Output of a DFT surrogate for materials that may not exist (not first-principles results):

LaV4Rh5 (space group P63/mcm, #193) was studied in ML-r2SCAN, where its R at the reflectance dip equals 57.0 %.